HfNiH3 (space group #63) by ML-r²SCAN -> transverse wave speed c_T 2.71 km/s
KLaNb2O7 (space group #38) by ML-r2SCAN+rVV10 -> transverse wave speed c_T 3.04 km/s
Pd4AsZn3 (space group #123) by ML-r²SCAN -> transverse wave speed c_T 1.68 km/s
NbBa2C (space group Cmcm) by ML-r²SCAN -> transverse wave speed c_T 1.56 km/s
Cu2BeSiSe4 (space group I-42m) by ML-r2SCAN+rVV10 -> transverse wave speed c_T 2.68 km/s
Se2SnS6 (space group #12) by ML-r2SCAN+rVV10 -> transverse wave speed c_T 2.17 km/s
Co11Ru (space group #71) by ML-r²SCAN -> transverse wave speed c_T 3.23 km/s
Hf3IrPd2Cu3 (space group #189) by ML-r²SCAN -> transverse wave speed c_T 2.05 km/s
Hf3Th9ZrRu3 (space group #1) by ML-r²SCAN -> transverse wave speed c_T 1.67 km/s
Y2LaGa2 (space group #12) by ML-r²SCAN -> transverse wave speed c_T 2.35 km/s
Sc4Rh2CuLa (space group #166) by ML-r²SCAN -> transverse wave speed c_T 2.04 km/s
BaSrCa3Ga2 (space group #12) by ML-r²SCAN -> transverse wave speed c_T 1.88 km/s